# Machine-learning estimates for real and hypothetical materials

According to ML-r²SCAN+SOC, Rb3K2AgS2 [P42/mnm] has a valence-band spin-splitting energy of 0.0 meV.